tetragonal Ga2AsP (100) [zincblende (110)]/trigonal SiO2 (10-10) heterointerface by ML-r²SCAN+rVV10 with HSE06 band edges → CBM of Ga2AsP relative to SiO2 -2.5 eV
rhombohedral CdCN2 (01-12)/RbPbI3 (110) (Pm-3m) heterointerface, lattice match 2 by ML-r²SCAN+rVV10 with HSE06 band edges → CBM of CdCN2 relative to RbPbI3 2.1 eV
rhombohedral RbLuS2 (0001)/rhombohedral MgPdF6 (01-12) heterointerface by ML-r²SCAN+rVV10 with HSE06 band edges → CBM of RbLuS2 relative to MgPdF6 2.3 eV
R-3m KHoS2(10-14) on F-43m GaN(110) by ML-r²SCAN+rVV10 with HSE06 band edges (remark: 4f levels left out) → CBM of KHoS2 relative to GaN 0.4 eV
cubic NaCl (110)/hexagonal WSe2 (0001) heterointerface by ML-r²SCAN+rVV10 with HSE06 band edges → CBM of NaCl relative to WSe2 2.8 eV
P-3m1 ZrS2(0001) on F-43m BP(110) by ML-r²SCAN+rVV10 with HSE06 band edges → CBM of ZrS2 relative to BP -0.8 eV
orthorhombic CsO (011)/SiO2 (100) (I-42d) heterointerface by ML-r²SCAN+rVV10 with HSE06 band edges → CBM of CsO relative to SiO2 1.1 eV
cubic RbBr (100)/PbFCl-type CaHBr (001) heterointerface by ML-r²SCAN+rVV10 with HSE06 band edges → CBM of RbBr relative to CaHBr 1.1 eV
R-3 CaMgC2O6(21-34) on P21 AsS2(100) by ML-r²SCAN+rVV10 with HSE06 band edges → CBM of CaMgC2O6 relative to AsS2 3.1 eV
CdSb-type ZnAs (010)/orthorhombic Sr2Si (100) heterointerface by ML-r²SCAN+rVV10 with HSE06 band edges → CBM of ZnAs relative to Sr2Si 0.0 eV
CaFe2O4-type SrY2O4 (001)/cubic Ca3SnO (100) heterointerface by ML-r²SCAN+rVV10 with HSE06 band edges → CBM of SrY2O4 relative to Ca3SnO 0.0 eV
hexagonal AgCoO2 (0001)/hexagonal MoS2 (0001) heterointerface by ML-r²SCAN+rVV10 with HSE06 band edges → CBM of AgCoO2 relative to MoS2 1.1 eV